According to ML-r2SCAN meta-GGA, Sr$_{2}$Cl$_{3}$TiGe$_{4}$ (P$\bar{4}$m2, no. 115) has a DOS(E$_{F}$) (with SOC) of 0.23 per eV per atom.

At the ML-r2SCAN meta-GGA level, La2Al3Ga (Fd-3m) shows a reflectance at a wavelength of 650 nm of 63 %.

At the ML-r2SCAN meta-GGA level, Nb$_{2}$Ru$_{3}$Pt$_{3}$ (Pmmm, no. 47) shows a C$_{abs}$/V of a small sphere in water (700–1350 nm) of 2.6 μm²/μm³.

According to ML-r2SCAN+U shifted to the HSE06 gap, BiNiNbO$_{5}$ (P$\bar{1}$, no. 2) has a real refractive index (589 nm) of 2.2.

At the ML-r2SCAN+rVV10 and r2SCAN level, ordered Mg$_{0.5}$Hg$_{0.5}$SnN$_{2}$ (I$\bar{4}$, no. 82) shows a max. coupling kt² of 1.5 %.

At the ML-r2SCAN+rVV10 and r2SCAN level, Ca3Al3Sb5 (Cc) shows an averaged LO-phonon energy E$_{LO}$ of 23 meV.

According to ML-r2SCAN+rVV10, CaSeO$_{4}$ (calcium selenate) (Pnma, no. 62) has a cohesive energy (E$_{coh}$) of 4.5 eV atom⁻¹.

At the ML-r2SCAN+U level, Mn(SeO$_{2}$)$_{2}$(PtF$_{6}$)$_{2}$ (Fdd2, no. 43) shows a F$_{vib}$(200 K) of 41 meV atom⁻¹.